SiGe(110) contacted by PdH by ML-r2SCAN with HSE06 band edges (remark: this method failed a lab check) -> ΦBn 0.76 eV
In₂AsP(001) contacted by YNi₃ by ML-r2SCAN with HSE06 band edges (remark: this method failed a lab check) -> ΦBn -0.32 eV
Nb2Se3 on c-BN(001) by ML-r2SCAN with HSE06 band edges (remark: this method failed a lab check) -> ΦBn 3.46 eV
GaN(101̄0) contacted by VPd₂ by ML-r2SCAN with HSE06 band edges (remark: this method failed a lab check) -> ΦBn 0.87 eV
ScSb on AlGaN2(000-1) by ML-r2SCAN with HSE06 band edges (remark: this method failed a lab check) -> ΦBn 1.55 eV
CdSe(0001̄) contacted by Nb₃Ga by ML-r2SCAN with HSE06 band edges (remark: this method failed a lab check) -> ΦBn 0.23 eV
Ni2Ga3 on InGaP2(001) by ML-r2SCAN with HSE06 band edges (remark: this method failed a lab check) -> ΦBn 0.86 eV
6H-SiC(0001̄) contacted by Rh₂Si by ML-r2SCAN with HSE06 band edges (remark: this method failed a lab check) -> ΦBn 0.99 eV